ML estimates for possibly hypothetical materials:

Compound	Space group	Case	Method	Lattice thermal conductivity [W/(m K)]
orthorhombic CdAsO3Cl	Pnma	absolute temperature 300 K	ML-r²SCAN	1.40
Sr4InTaO8	Cmmm	at 300 K	ML-r²SCAN	1.95
monoclinic SrFeP2O8	C2/m	absolute temperature 300 K	ML-r²SCAN+U	2.46
tetragonal C8H4CuN4NiTe4	P42/mmc	absolute temperature 300 K	ML-r²SCAN+rVV10	1.81